Estimates from a network trained on simulations for possibly hypothetical materials

ML-r2SCAN gives BaSiN2 (space group Cmce, No. 64) a F_vib(600 K) of -35 meV per atom. ML-r2SCAN predicts that SrNa2SnF8 (space group P2/m) has a C11 of 75 GPa.